film of I4/mcm Co2B(101) on Cmcm KCuO2(010) by ML-r²SCAN+rVV10 with HSE06 band edges (remark: this method failed a lab check) → electron barrier 0.55 eV
Na2PdCl4 (sodium palladium chloride) (P4/ncc, No. 130) by ML-DFT-r2SCAN → hole mass 5.2 m_e
I4/mmm Ba4As2O(001)/I-42d CuAlTe2(001) interface, lattice match 2 by ML-r²SCAN+rVV10 (remark: this method failed a lab check) → work of separation 0.69 J/m²
TbSn2Be2 (P4/nmm), neutral Tb vacancy, Tb-rich by ML-DFT-r2SCAN → formation energy 2.47 eV
amorphous As78Mg22 oxynitride with 37% N by an ML model of a learned potential → density 3.95 g/cm³
Al2Cu4Ga3Ru6Sc6 (I4/mmm, No. 139) by ML-DFT-r2SCAN → phonon-limited resistivity at 300 K 31.8 μΩ cm
film of Pm-3m TmIn3(111) on R-3m RbSmO2(0001) by ML-r²SCAN+rVV10 with HSE06 band edges (remark: this method failed a lab check; 4f levels left out) → electron barrier 4.23 eV
MnPtO2 (manganese platinum oxide) (R-3m, No. 166), vacancy-mediated O self-diffusion, path: the easiest by ML-r²SCAN+U on a learned potential's paths → migration barrier 2.97 eV
CaCu4WO6 (calcium copper tungsten oxide) (R3m, No. 160) by ML-DFT-r2SCAN (remark: without LO-TO splitting) → highest zone-center phonon 834 cm⁻¹
ZnHgF7 (zinc mercury fluoride) (C2/c, No. 15) by ML-DFT-r2SCAN → formation energy -1.40 eV per atom
amorphous Al68As22Sr10 oxide by ML-DFT-r2SCAN (remark: a learned potential made the glass) → predicted gap with tail states 3.81 eV
junction between β-YGaO3 and β-Al0.75In0.25GaO3 (substrate: β-Ga2O3(−201)) by an ML model of a dielectric-dependent hybrid + SOC (remark: this method failed a lab check) → hole barrier from the first layer into the second -0.08 eV
ordered NbAlTe1.5Se0.5 (C2, No. 5), temp. 300 K by ML-r²SCAN+rVV10 → isotopically pure lattice thermal conductivity 10.7 W/(m K)
a-B15Se21Te64 by ML-r²SCAN+rVV10 (remark: a learned potential made the glass) → density 5.04 g/cm³
amorphous ZrO2/crystalline Ru3W interface, with 2 O/nm² at the interface by ML-DFT-r2SCAN (remark: a learned potential made the glass; this method failed a lab check) → effective work function 4.39 eV
AgCa2K2O6Pu (C2/m, No. 12) by ML-DFT-r2SCAN → formation energy -2.43 eV per atom